compound; space group; system; functional; result
Sb8W9; R-3m; -; ML-r2SCAN+rVV10; reflectance (650 nm) 52.0 %
Rb4RhSbBr12; P4/mmm; -; ML-r2SCAN+rVV10; formation energy with spin-orbit coupling -1.24 eV/atom
Y(VO3)(OH)2; P21; -; ML-r2SCAN+rVV10; distance to the next conduction band of its spin 0.03 eV
SrTe2; I4/mcm; -; ML-r2SCAN with spin–orbit coupling; conduction spin splitting 0.0 meV
La6Ti14Ni8SnSb3; I-4m2; -; ML-DFT-r2SCAN; states at Fermi level with spin-orbit coupling 0.71 per eV per atom
B3AsSe2; R3m; (01-12) face, from the bulk band edges; ML-DFT-HSE06; electron affinity 3.13 eV
Sr8TaSb3O18; P-1; -; ML-DFT-r2SCAN; hydrostatic bulk modulus 119 GPa
CaYLuO4; P2_1/c; -; ML-DFT-r2SCAN; hole mass (along c) 2.58 m_e